Estimates, from a fitted model

Columns: ML-estimated energy of formation [eV atom⁻¹]; ML-estimated shear modulus [GPa]; ML-estimated Debye temperature [K]; ML-estimated bulk modulus B [GPa]; ML-estimated melting point [K]
Ni$_{9}$Sn$_{5}$ = -0.26, 55, 320, 150, 1300
FeSb = -0.08, 57, 320, 80, 1300
Eu2Sr2O5 (P21/c) = -3.31, 52, 350, 110, 2200
OsSn = 0.06, 72, 260, 150, 1900
LaOTi = -2.11, 42.4, 300, 90, 1900
B$_{6}$Ba$_{2}$CrO$_{17}$Sb$_{2}$ = -2.57, 42.1, 430, 80, 1500
Hg2MoSe4 = -0.37, 13.7, 140, 27, 940
F$_{8}$Ga$_{2}$O$_{2}$Sn$_{3}$ = -2.41, 19.4, 250, 27, 750
Ga$_{0.837}$Al$_{0.093}$B$_{2}$ (P6/mmm) = 0.02, 89, 620, 150, 1300
S$_{13}$Tm = -0.34, 7.6, 190, 12, 510
Eu$_{0.44}$Pb$_{0.56}$O = -2.17, 30.4, 220, 56, 1500
Ba0.14Eu0.86O = -3.13, 52, 330, 100, 2200
Mo$_{0.89}$Re$_{0.11}$ = -0.03, 130, 440, 280, 2700
Ti4V3Te12 = -0.68, 22.0, 200, 37, 1300
K4O3 = -1.28, 14.2, 290, 35, 940
F$_{5}$Sb (C2/m) = -2.27, 14.2, 230, 15, 380
Sr3N2 = -0.70, 27.1, 290, 61, 1500
S$_{5}$V$_{2}$ = -0.83, 24.9, 330, 41, 1100
Fe$_{8}$HfZr$_{3}$ = -0.27, 76, 410, 150, 1900
Cd$_{0.84}$Zn$_{0.16}$O = -1.39, 49.1, 350, 150, 1500
AgCl$_{6}$Cs$_{2}$Y = -2.20, 11.1, 180, 26, 970
H$_{4}$Pt$_{4}$ = 0.09, 51, 260, 210, 1000
Eu$_{2}$S$_{3}$ (C2/m) = -2.18, 32.3, 260, 76, 1800
TiRh2Sb = -0.74, 59, 290, 180, 1800